Formula	Functional	Remark	Effective metal work function [eV]
Mo<sub>3</sub>Pb/HfO<sub>2</sub>	ML-r²SCAN	a learned potential made the glass; this method failed a lab check	4.11
AuTa/HfSiO<sub>4</sub>	ML-r²SCAN	a learned potential made the glass; this method failed a lab check	4.47
largely disordered LaZr on amorphous ZrO2 with 4.5 O/nm² between them	ML-r²SCAN	a learned potential made the glass; this method failed a lab check	3.45
Rh<sub>3</sub>Zr/HfO<sub>2</sub>	ML-r²SCAN	a learned potential made the glass; this method failed a lab check	4.28
crystalline CaAlN<sub>2</sub>/ZrO<sub>2</sub>, with 7 interfacial O atoms per nm²	ML-r²SCAN	a learned potential made the glass; this method failed a lab check	4.37
Tl<sub>3</sub>W/SiO<sub>2</sub>	ML-r²SCAN	a learned potential made the glass; this method failed a lab check	3.75
crystalline Hf<sub>3</sub>NbC<sub>4</sub>/HfO<sub>2</sub>	ML-r²SCAN	a learned potential made the glass; this method failed a lab check	4.18
Zr3Rh on amorphous ZrO2 with 2 O/nm² between them	ML-r²SCAN	a learned potential made the glass; this method failed a lab check	3.61
crystalline AuRu on amorphous Al2O3 with 2 O/nm² between them	ML-r²SCAN	a learned potential made the glass; this method failed a lab check	5.48
largely disordered Co<sub>3</sub>Cu/Al<sub>2</sub>O<sub>3</sub>, with 4.5 interfacial O atoms per nm²	ML-r²SCAN	a learned potential made the glass; this method failed a lab check	5.43
W<sub>3</sub>Cu/HfO<sub>2</sub>	ML-r²SCAN	a learned potential made the glass; this method failed a lab check	3.93
largely disordered Cr<sub>3</sub>Ca/HfSiO<sub>4</sub>	ML-r²SCAN	a learned potential made the glass; this method failed a lab check	3.66
IrSi/ZrO<sub>2</sub>	ML-r²SCAN	a learned potential made the glass; this method failed a lab check	4.13
BiRe on amorphous SiO2	ML-r²SCAN	a learned potential made the glass; this method failed a lab check	3.93
crystalline Mg3MoN4 on amorphous HfO2 with 2 O/nm² between them	ML-r²SCAN	a learned potential made the glass; this method failed a lab check	4.05
RhW/HfO<sub>2</sub>, with 4.5 interfacial O atoms per nm²	ML-r²SCAN	a learned potential made the glass; this method failed a lab check	4.74